Machine-learning estimates, not calculations

{"formula": "monoclinic HfO2", "sg": "P21/c", "case": "Y on Hf's site next to interstitial N", "xc": "ML-HSE06", "remark": "shallow levels aren't counted", "acceptor ionization energy (0/-) [eV]": 2.82}